Task: estimate the ML-r2SCAN shifted to the HSE06 gap result for tetragonal Sr2GdNi2TaO8 in P4/mmm.
Answer: refractive index for 589 nm light polarised normal to the c axis 2.16

Task: estimate the ML-r2SCAN+rVV10 shifted to the HSE06 gap result for BaCdBiH in P3m1.
Answer: refractive index for 589 nm light polarised normal to the c axis 4.36

Task: estimate the ML-r2SCAN+rVV10 shifted to the HSE06 gap result for RbNaAl2Br8 in R-3.
Answer: refractive index for 589 nm light polarised normal to the c axis 1.78

Task: estimate the ML-r2SCAN shifted to the HSE06 gap+SOC result for trigonal GeAtCl in P3m1.
Answer: refractive index for 589 nm light polarised normal to the c axis 3.45

Task: estimate the ML-r2SCAN shifted to the HSE06 gap result for trigonal LiAgReF6 in P-31c.
Answer: refractive index for 589 nm light polarised normal to the c axis 1.59

Q: What does ML-r2SCAN shifted to the HSE06 gap give for trigonal BaSrAg2P2 in P-3m1?
A: The refractive index for 589 nm light polarised normal to the c axis is 4.24.

Task: estimate the ML-r2SCAN+rVV10 shifted to the HSE06 gap result for trigonal Bi2TeSCl2 in P3m1.
Answer: refractive index for 589 nm light polarised normal to the c axis 3.39

Q: What does ML-r2SCAN shifted to the HSE06 gap give for trigonal SmCu2CoO4 in P-3m1?
A: The refractive index for 589 nm light polarised normal to the c axis is 2.66.